All values below are estimates from a machine-learned model of what the named method would give, not calculations or measurements. Some random noise has been added.

Evaluating the pair binding energy (neutral defects, isolated defects minus complex) for the boron interstitial paired with silicon substituting for oxygen in quartz-type germanium dioxide with estimated HSE06 gives 3.0 eV.
If you need the trapping energy (energy released when the neutral cluster binds one more neutral interstitial) for interstitial N attached to the vacancy-centred Se4V cluster in Ge, estimated HSE06 gives 1.12 eV.
In this work, the relaxed film-substrate work of separation for Pt(001) deposited over F at 5.0 atoms per nm² on sinoite-type Si2N2O(110) (remark: this method failed its lab check) at the estimated r2SCAN+rVV10 level is 1.4 J m-2.
With exchange and correlation described by estimated HSE06, the pairing energy for neutral defects (> 0 is attractive) for Li_Ge–Se_Ge in diamond-cubic germanium (#227) is 2.58 eV.
We report the estimated r²SCAN segregation energy for the Mo_i defect at an interface site in the PtSn/Si(111) stack (remark: an idealized interface) as -1.41 eV.
Estimated HSE06 binding energy E_b (> 0 is attractive) for neutral pair from neutral constituents for the N_i–H_i complex in boron nitride (BN) (F-43m, cubic): 4.13 eV.
According to estimated r²SCAN, the dopant segregation energy (best interface site relative to the semiconductor interior, negative if the interface is preferred) for the Ni_i defect at the interface of Si(111) with an overlayer of Ti3Rh5 (remark: an idealized interface) equals -1.79 eV.
Estimated HSE06 | a complex of one vacancy and two Se and one In on adjoining lattice sites in silicon | total neutral-cluster binding energy | about 7.20 eV
The segregation energy (dopant energy at the best interface site minus that inside the semiconductor) obtained with estimated r²SCAN for the Hf interstitial placed at the TiOs-on-Si(111) interface (remark: an idealized interface) is -3.1 eV.
Modelling interstitial Sc next to interstitial vanadium in theta-Al2O3 (C2/m) with estimated HSE06, one finds that the pairing energy (energy released on pairing) for neutral defects is 1.2 eV.
This section concerns the complex formed by Li in an interstitial position and a substitutional Re atom (Li_i–Re_Ge) in α-Ge, whose binding energy (positive if they attract) (between neutral defects) in estimated HSE06 is about 1.4 eV.
The value we adopt for the estimated HSE06 E<sub>b</sub> (> 0 is attractive) for neutral pair from neutral constituents of the (V<sub>O</sub>–Mn<sub>i</sub>) defect complex in quartz-type GeO<sub>2</sub> is 2.4 eV.
The table lists the estimated r²SCAN segregation energy (final minus initial energy as the dopant leaves the semiconductor interior for the best interface site) for substitutional B placed at the Cr3Si (A15)-on-SiGe(001) interface (remark: an idealized interface) as about -1.75 eV.
Within the estimated r²SCAN approximation, the interfacial work of separation (both surfaces relaxed, impurity retained by the one that binds it more strongly) for an overlayer of Rh(111) on β-NaFeO2-type LiGaO2(010) with 7.5 atoms/nm² of S at the buried interface (remark: not checked against measurements) takes the value 0.29 J m-2.
Method: estimated HSE06; property: binding energy of the complex for neutral pair from neutral constituents (energy released on pairing); structure: Pd_i-Ta_i in Si-I; value: 1.0 eV.
The segregation energy (best interface site versus semiconductor bulk, negative values favour pile-up) that estimated r²SCAN assigns to the a-Ho0.7Si0.3O1.41N0.16/Ge(001) heterointerface hosting O at an interstitial site (remark: an idealized interface; a learned potential made the glass) is about -0.7 eV.
